ML estimates (not simulated directly).

We ran ML-r2SCAN+rVV10 on HgGaSbSe (space group R3m) (at 300 kelvin) and found that its isotopically pure lattice thermal conductivity is 1.74 W/(m K).

We ran ML-DFT-HSE06 on CsRbTa2Cl12 (space group P-1) and found that its estimated bandgap is 4.09 eV.

When Fe5P6SeO24 (space group P1) is calculated with ML-r2SCAN+U, the G-modulus is 46.0 GPa.

When Zn8CoTe2Ir (space group I4/mmm) is calculated with ML-r2SCAN+rVV10, the G-modulus is 32.9 GPa.

When amorphous Hf0.6Sr0.4OxNy (N/(N+O) = 0.24) is calculated with ML-r2SCAN+rVV10 (remark: a learned potential made the glass), the E-modulus is 95 GPa.

We ran ML-r2SCAN with HSE06 band edges on a Bi vacancy defect (Vac(Bi)) in LiBiCu2O4 (space group P4/nmm) (remark: further charges may be stable) and found that its ε(+1/0) − Ev is 0.65 eV.

We ran ML-r2SCAN+U on K5CaCu5O6 (space group C2/m) and found that its G-modulus is 16.1 GPa.

When amorphous La80Ba20 oxide is calculated with ML-DFT-r2SCAN (remark: a learned potential made the glass), the static k value is 23.5.

When cubic ErSb(100) deposited on cubic AgSbF6(100) is calculated with ML-r2SCAN+rVV10 with HSE06 band edges (remark: this method failed a lab check; 4f levels left out), the electron barrier height is 0.03 eV.

When HfPdW8(01-1) surface (space group P1) is calculated with ML-DFT-r2SCAN, the surface energy per unit area is 3.13 J m-2.

We ran ML-r2SCAN+rVV10 on KLaTiS4 (space group P2_1/m) and found that its G-modulus is 12.4 GPa.

When bilayer Pd2SbTe2 is calculated with ML-r2SCAN+rVV10 (remark: this method failed a lab check), the work of separation is 0.591 J m-2.

When ZrCd7P14O44 (space group C2) is calculated with ML-DFT-r2SCAN, the formation energy is -2.27 eV per atom.

When paired Pt-on-Ge and Ge-on-Pt antisites in Pt3Ge (space group Pnma) (charge: 0) is calculated with ML-DFT-r2SCAN, the close anti-site pair energy is 1.46 eV.

When a neutral O vacancy in Ba5Ta4O14 (space group Cmmm) (O-rich) is calculated with ML-DFT-r2SCAN, the E_f is 6.51 eV.

When Mg4GeBr4 (space group C2/m) is calculated with ML-DFT-HSE06, the estimated bandgap is 1.66 eV.

When amorphous Ta0.74Na0.26O1.98 is calculated with ML-r2SCAN+rVV10 (remark: a learned potential made the glass), the density is 6.86 g/cc.

We ran ML-DFT-r2SCAN on Y4Cu3WO12 (space group P2_1/m) and found that its bulk elastic modulus is 148 GPa.

We ran ML-r2SCAN+rVV10 with HSE06 band edges on a substitutional S impurity at the F site (S(F)) in C32H28F6N8O4Zn (space group P-1) (remark: further charges may be stable) and found that its ε(0/-1) − Ev is 2.20 eV.

We ran ML-r2SCAN+rVV10 on LaPO (space group P4/nmm) and found that its estimated bandgap is 0.00 eV.

When MgScGa2(110) surface (space group P4/mmm) is calculated with ML-DFT-PBEsol, the electron work function is 3.88 eV.

When KYCdCl6 (space group P-31c) is calculated with ML-r2SCAN+rVV10, the electron band mass is 0.99 m_0.

We ran ML-DFT-r2SCAN on Ag2VGa (space group P4/mmm) and found that its G-modulus is 40.4 GPa.

We ran ML-DFT-r2SCAN on Cu on an a-HfSiO4 substrate (remark: a learned potential made the glass; this method failed a lab check) and found that its effective work function (EWF) is 4.27 eV.